Si0.03125Ge0.96875/Si0.75Ge0.25 on Si0.5Ge0.5(001)
functional: ML-HSE06 + spin-orbit coupling
remark: this method failed a lab check
valence band step from Si₀.₇₅Ge₀.₂₅ to Si₀.₀₃₁₂₅Ge₀.₉₆₈₇₅: 0.64 eV

junction between gallium antimonide and InGaSb (In fraction 0.8125), coherently strained to (001)-oriented Al₀.₆₈₇₅Ga₀.₃₁₂₅Sb
functional: ML-HSE06 + spin-orbit coupling
remark: this method failed a lab check
valence band step from In₀.₈₁₂₅Ga₀.₁₈₇₅Sb to GaSb: -0.21 eV

junction between Al₀.₉₃₇₅Ga₀.₀₆₂₅As₀.₇₅P₀.₂₅ and Al₀.₄₃₇₅Ga₀.₅₆₂₅As₀.₇₅P₀.₂₅, coherently strained to (001)-oriented GaAs
functional: ML-HSE06 + spin-orbit coupling
remark: this method failed a lab check
valence band step from Al₀.₄₃₇₅Ga₀.₅₆₂₅As₀.₇₅P₀.₂₅ to Al₀.₉₃₇₅Ga₀.₀₆₂₅As₀.₇₅P₀.₂₅: -0.30 eV

junction between CdMgTe (Cd fraction 0.125) and Hg₀.₃₇₅Cd₀.₆₂₅S₀.₃₁₂₅Te₀.₆₈₇₅, coherently strained to (001)-oriented CdTe
functional: ML-HSE06 + spin-orbit coupling
remark: this method failed a lab check
valence band step from Hg₀.₃₇₅Cd₀.₆₂₅S₀.₃₁₂₅Te₀.₆₈₇₅ to Cd₀.₁₂₅Mg₀.₈₇₅Te: -0.61 eV

InAs/In0.3125Ga0.6875As on GaSb(001)
functional: ML-HSE06 + spin-orbit coupling
remark: this method failed a lab check
valence band step from In₀.₃₁₂₅Ga₀.₆₈₇₅As to InAs: -0.24 eV

junction between InGaAs (In fraction 0.5625) and aluminum arsenide, coherently strained to (001)-oriented In₀.₆₂₅Al₀.₃₇₅Sb
functional: ML-HSE06 + spin-orbit coupling
remark: this method failed a lab check
valence band step from AlAs to In₀.₅₆₂₅Ga₀.₄₃₇₅As: 0.29 eV

junction between SiGe (Ge fraction 0.75) and Zn₀.₆₂₅Cd₀.₃₇₅S₀.₃₇₅Se₀.₆₂₅, coherently strained to (110)-oriented GaAs
functional: ML-HSE06 + spin-orbit coupling
remark: this method failed a lab check
valence band step from Zn₀.₆₂₅Cd₀.₃₇₅S₀.₃₇₅Se₀.₆₂₅ to Si₀.₂₅Ge₀.₇₅: 1.48 eV

junction between HgMgTe (Hg fraction 0.3125) and Hg₀.₅Mg₀.₅S₀.₂₅Te₀.₇₅, coherently strained to (001)-oriented MgTe
functional: ML-HSE06 + spin-orbit coupling
remark: this method failed a lab check
valence band step from Hg₀.₅Mg₀.₅S₀.₂₅Te₀.₇₅ to Hg₀.₃₁₂₅Mg₀.₆₈₇₅Te: -0.10 eV

junction between aluminum antimonide and Al₀.₅₆₂₅Ga₀.₄₃₇₅As₀.₄₃₇₅Sb₀.₅₆₂₅, coherently strained to (110)-oriented InSb
functional: ML-HSE06 + spin-orbit coupling
remark: this method failed a lab check
valence band step from Al₀.₅₆₂₅Ga₀.₄₃₇₅As₀.₄₃₇₅Sb₀.₅₆₂₅ to AlSb: -0.19 eV

junction between ZnCdSe (Zn fraction 0.3125) and GaAsP (P fraction 0.1875), coherently strained to (001)-oriented InP
functional: ML-HSE06 + spin-orbit coupling
remark: this method failed a lab check
valence band step from GaAs₀.₈₁₂₅P₀.₁₈₇₅ to Zn₀.₃₁₂₅Cd₀.₆₈₇₅Se: -0.88 eV

junction between InAsP (P fraction 0.125) and InAsP (P fraction 0.6875), coherently strained to (001)-oriented InP
functional: ML-HSE06 + spin-orbit coupling
remark: this method failed a lab check
valence band step from InAs₀.₃₁₂₅P₀.₆₈₇₅ to InAs₀.₈₇₅P₀.₁₂₅: 0.32 eV

junction between AlGaN (Al fraction 0.125) and zinc oxide, coherently strained to (0001)-oriented In₀.₃₁₂₅Ga₀.₆₈₇₅N
functional: ML-HSE06 + spin-orbit coupling
remark: this method failed a lab check
valence band step from ZnO to Al₀.₁₂₅Ga₀.₈₇₅N: 0.01 eV